Pd5In3 on a GaN (0001) substrate
functional: ML-r2SCAN
interface energy E_int: 1.59 J/m2

a-Fe0.64Ni0.18P0.18
functional: ML-r2SCAN
remark: a learned potential made the glass
formation energy E_f: -0.12 eV/atom

crystalline Ga3MoN4 gate electrode on HfO2
functional: ML-r2SCAN
remark: a learned potential made the glass; this method failed a lab check
WF_eff: 3.91 eV

melt-quenched amorphous As0.32Te0.45Se0.23
functional: ML-r²SCAN with HSE06's shift
remark: a learned potential made the glass; this method failed a lab check
estimated Tauc gap: 0.86 eV

K2ZnTe2 (P42/mcm, no. 132)
functional: ML-HSE06
formation energy: -0.97 eV/atom

Y3Ag3PoTe2O3 (P4/nmm, no. 129)
functional: ML-GW (G0W0 from r²SCAN)
estimated E_gap: 1.47 eV

Mg2Cu2NiO5(133) (C2/c, no. 15), from the bulk band edges
functional: ML-HSE06
E_vac − E_VBM: 5.49 eV

MnCoNi6 (Fm-3m, no. 225)
functional: ML-r2SCAN
Drude plasma frequency: 6.23 eV

BaZn2As2 (Pnma, no. 62), substitutional La on the Ba site
functional: ML-HSE06
remark: further charges may be stable
(+1/0) defect level above the top of the valence band: 0.77 eV

ScHf4C5 (I4/m)
functional: ML-r2SCAN
electrical resistivity at 300 K: 9.6 uOhm cm

ZnSbAsSe4 (Pbam, no. 55)
functional: ML-r²SCAN+rVV10
shear modulus μ: 16.6 GPa

In2AlN3 (Cmc21, no. 36), interstitial H atom
functional: ML-DD-RSH-CAM
remark: further charges may be stable
(+1/0) defect level above the top of the valence band: 2.29 eV

interface of InAs0.25P0.75 with In0.5Al0.5As0.25P0.75, coherently strained to (001)-oriented InP
functional: ML-HSE06 + SOC
remark: this method failed a lab check
conduction band offset E_c(second layer) − E_c(first layer): 0.55 eV

NaLiY2F8 (Cmcm, no. 63), substitutional Mg on the Y site, Δμ at the growth limit of lowest defect ΔH_f
functional: ML-r²SCAN with HSE06 band edges
remark: further charges may be stable
energy of defect formation with the Fermi level at the gap centre: -0.51 eV

BaZn19FeCu (P-421m, no. 113)
functional: ML-r2SCAN
Drude plasma frequency: 3.66 eV

NaLuNiWO6(100) (P21, no. 4), from the bulk band edges
functional: ML-r²SCAN+U
E_vac − E_VBM: 6.50 eV

amorphous Pr0.9Ga0.1O1.5 on 4H-SiC
functional: ML-r²SCAN with hybrid band edges
remark: a learned potential made the glass; this method failed a lab check; 4f levels left out
conduction-band offset ΔE_c (barrier for electrons): -0.10 eV

melt-quenched amorphous Al0.37Y0.35Ba0.14B0.14O1.43
functional: ML-r²SCAN with HSE06's shift
remark: a learned potential made the glass; this method failed a lab check
estimated Tauc gap: 5.68 eV

interface between RuAl (110) and α-silicon nitride-type Si3N4 (10−10)
functional: ML-r²SCAN+rVV10 with HSE06 band edges
n-SBH: 3.95 eV

MoAg (Pnma, no. 62)
functional: ML-r2SCAN
estimated E_gap: 0.00 eV

Ge2Sb2Te5 (0001)/Sr2Ge (001)
functional: ML-r²SCAN+rVV10 with HSE06 band edges
valence band offset E_v(film) − E_v(substrate): -0.22 eV

Ca2InPN4 (I-4), neutral N vacancy, N-rich
functional: ML-r2SCAN
formation energy E_f: 2.62 eV

Hf0.8Ho0.2O1.9–4H-SiC interface
functional: ML-r²SCAN with hybrid band edges
remark: a learned potential made the glass; this method failed a lab check; 4f levels left out
conduction-band offset ΔE_c (barrier for electrons): 0.74 eV

K4Te3As (P212121)
functional: ML-r²SCAN+rVV10
estimated E_gap: 0.67 eV

HfAl4Pt5 (P4/mmm, no. 123)
functional: ML-r2SCAN
Drude plasma frequency: 6.29 eV

La12Pd5Bi (Immm)
functional: ML-r2SCAN
Drude plasma frequency: 1.72 eV

melt-quenched amorphous Ga0.07Ge0.13Sb0.62S0.18
functional: ML-r²SCAN+rVV10
remark: a learned potential made the glass
formation energy E_f: -0.01 eV/atom

K2(OH)Cl (P21/m)
functional: ML-r²SCAN+rVV10
formation energy: -1.79 eV/atom

K2ZrS3 (P-31m), (0001) surface
functional: ML-r2SCAN
E_vac − E_VBM: 2.10 eV

A15 Mo, dilute Al dopant
functional: ML-r2SCAN
impurity solution energy relative to its pure element: -0.65 eV

BaBiScZrO6 (C2/m, no. 12)
functional: ML-r2SCAN
ε(0): 45.6

amorphous SiO2/HfO2 interface modified by an oxide layer of 50 at.% Ac and 50 at.% Ta on a cation basis
functional: ML-r2SCAN
remark: a learned potential made the glass; this method failed a lab check; the HfO2 is largely crystalline
change in threshold voltage: -0.376 V